Estimates for ideal, clean interfaces

{"compound": "film of Co2Al9(001) on Ta(110)", "method": "surrogate r2SCAN+rVV10", "work of separation W_sep [J/m²]": 4.28}
{"compound": "Pca21 Bi2MoO6(120) on Pm-3m TlBr(110)", "method": "surrogate r2SCAN+rVV10", "work of separation W_sep [J/m²]": 0.39}
{"compound": "film of Sr2In2O5(100) on LiI(100)", "method": "surrogate r2SCAN+rVV10", "work of separation W_sep [J/m²]": 0.74}
{"compound": "interface between Sn(100) and CeO2(110)", "method": "surrogate r2SCAN+rVV10", "remark": "this method failed a lab check: a work of adhesion's change between two substrates", "work of separation W_sep [J/m²]": 1.03}
{"compound": "Fd-3m LaPt2(111) on R-3c Al2O3(0001)", "method": "surrogate r2SCAN+rVV10", "remark": "this method failed a lab check: work of separation", "work of separation W_sep [J/m²]": 2.59}
{"compound": "film of fcc Co(100) on ThCl4(100)", "method": "surrogate r2SCAN+rVV10", "remark": "this method failed a lab check: work of separation", "work of separation W_sep [J/m²]": 0.44}
{"compound": "film of Cu6Sn5(001) on Y3Ge5(011)", "method": "surrogate r2SCAN+rVV10", "work of separation W_sep [J/m²]": 1.64}
{"compound": "film of hexagonal NbN(10-10) on Pt2B(10-10)", "method": "surrogate r2SCAN+rVV10", "work of separation W_sep [J/m²]": 2.87}
{"compound": "film of NbRh3(110) on NdB3O6(10-1)", "method": "surrogate r2SCAN+rVV10", "remark": "this method failed a lab check: work of separation", "work of separation W_sep [J/m²]": 1.34}
{"compound": "film of LaRh(001) on Pd2Si(0001)", "method": "surrogate r2SCAN+rVV10", "work of separation W_sep [J/m²]": 2.82}
{"compound": "interface between Li(110) and CoSi(001)", "method": "surrogate r2SCAN+rVV10", "remark": "this method has passed no lab check, and failed one on pairs that react", "work of separation W_sep [J/m²]": 2.26}
{"compound": "Fm-3m TbAs(100) on Fm-3m SrO(100)", "method": "surrogate r2SCAN+rVV10", "remark": "this method failed a lab check: work of separation", "work of separation W_sep [J/m²]": 0.63}
{"compound": "film of Bi(0001) on MoP2(111)", "method": "surrogate r2SCAN+rVV10", "work of separation W_sep [J/m²]": 0.79}
{"compound": "Cmmm Ta5B6(010) on Fm-3m Rh2P(110)", "method": "surrogate r2SCAN+rVV10", "work of separation W_sep [J/m²]": 4.46}
{"compound": "Ima2 Sr2In2O5(100) on Pm-3m CsCl(100)", "method": "surrogate r2SCAN+rVV10", "work of separation W_sep [J/m²]": 1.04}
{"compound": "P-62m Pt2Ge(10-10) on P63/mmc Sr(10-10)", "method": "surrogate r2SCAN+rVV10", "work of separation W_sep [J/m²]": 2.79}
{"compound": "Cmcm BaPd(010) on F-43m BeS(110)", "method": "surrogate r2SCAN+rVV10", "remark": "this method failed a lab check: work of separation", "work of separation W_sep [J/m²]": 0.51}
{"compound": "film of MoB(001) on Ar(111)", "method": "surrogate r2SCAN+rVV10", "remark": "this method failed a lab check: work of separation", "work of separation W_sep [J/m²]": 0.26}
{"compound": "Fd-3m MgCu2(111) on Fm-3m CoSi2(111)", "method": "surrogate r2SCAN+rVV10", "work of separation W_sep [J/m²]": 2.97}
{"compound": "film of Hf2Si(211) on HfTe2(0001)", "method": "surrogate r2SCAN+rVV10", "work of separation W_sep [J/m²]": 1.04}
{"compound": "film of BAs(100) on LaP(100)", "method": "surrogate r2SCAN+rVV10", "work of separation W_sep [J/m²]": 1.25}
{"compound": "film of CoB(210) on NdHg(110)", "method": "surrogate r2SCAN+rVV10", "work of separation W_sep [J/m²]": 2.94}
{"compound": "film of Pr2O2S(0001) on monoclinic Ga2O3(100)", "method": "surrogate r2SCAN+rVV10", "work of separation W_sep [J/m²]": 0.87}
{"compound": "film of SrAg5(10-10) on InGaO3(0001)", "method": "surrogate r2SCAN+rVV10", "remark": "this method failed a lab check: work of separation", "work of separation W_sep [J/m²]": 2.03}
{"compound": "P6/mmm AlB2(0001) on P63/mmc Ti2AlN(0001)", "method": "surrogate r2SCAN+rVV10", "work of separation W_sep [J/m²]": 6.99}
{"compound": "film of TiRe(100) on Gd2Ti2O7(100)", "method": "surrogate r2SCAN+rVV10", "remark": "this method failed a lab check: work of separation", "work of separation W_sep [J/m²]": 2.01}
{"compound": "film of NbGe2(0001) on PrPt2(111)", "method": "surrogate r2SCAN+rVV10", "work of separation W_sep [J/m²]": 3.11}
{"compound": "film of V3B2(110) on RbTbSe2(10-14)", "method": "surrogate r2SCAN+rVV10", "remark": "this method failed a lab check: work of separation", "work of separation W_sep [J/m²]": 1.81}
{"compound": "P42/mnm CrO2(110) on F-43m ScPdSb(110)", "method": "surrogate r2SCAN+rVV10", "remark": "this method failed a lab check: work of separation", "work of separation W_sep [J/m²]": 2.56}
{"compound": "Pm-3m BaZrO3(110) on Fd-3m MgRh2O4(100)", "method": "surrogate r2SCAN+rVV10", "work of separation W_sep [J/m²]": 2.67}
{"compound": "film of ZrTe2(0001) on Ti3O(0001)", "method": "surrogate r2SCAN+rVV10", "work of separation W_sep [J/m²]": 2.02}
{"compound": "film of Co2B(101) on Zn(10-10)", "method": "surrogate r2SCAN+rVV10", "work of separation W_sep [J/m²]": 3.11}